Machine-learning estimates, not calculations

formula  symmetry  case  method  remark  transition level below conduction band (-2/-3) [eV]
diamond cubic Si  Fd-3m  single Be atom replacing Si directly beside Be substituting for Si  ML-HSE06  shallow levels aren't counted  0.44